# Learned estimates of DFT results for possibly hypothetical materials

| crystal | symmetry | case | functional | migration barrier [eV] |
|---|---|---|---|---|
| calcium titanate (CaTiO3) | No. 62 | Ca diffusing interstitially, ion charge: 2, path: the easiest | ML-HSE06 on a learned potential's paths | 0.94 |
| ZrCuIn | No. 186 | In vacancy migration, path: the easiest | ML-r2SCAN on a learned potential's paths | 1.38 |